Estimates, from a fitted model

Each compound, then its ML-estimated C12 [GPa]
LuGe (lutetium monogermanide), 43
AsCoIr, 160
W₃Sb₄.₆₆Pr₂.₃₄, 80
Ni₀.₉₉Pt₀.₀₁, 150
Tm1.9Yb0.1Ti2O7, 130
PdRu₇, 180
Mn₃Ir₂, 110
Cs₃SrNi₃BrF₁₀, 33
Ge₀.₉₉Pb₀.₀₁, 44
MnZnPd₂, 120
Ge₀.₂Rh₀.₈, 190
La₀.₃Zr₀.₇C₀.₉₄, 90
CGe₂LuNi₂, 110
Fe₂.₇Zn₀.₃Co₄Al, 120
Sc₂Ti₂O₇, 130
Fe₀.₆₅Pt₀.₃₅, 140
Tl2CrTi(PO4)3, 37
ScAgTe₂, 39
Sr₃B₄N₆O₂₄, 30
Cu0.98Au0.02, 120
FeCuTeO (P4/nmm), 63
Mg₀.₉₄Mn₀.₀₆O₂H₂, 45
Sm2Pb2O7, 110
InS₄Ta, 23
KGeI₃ (potassium germanium iodide), 7.7
Rb₃HCl₄, 11
Sb₀.₅As₁.₅, 32
Ho₂Zr₂O₇, 100
CsMgAsOF6, 20
RbNaMoO₄ (P6₃), 24
Hf0.2Zr0.8, 70
MgSn₂, 36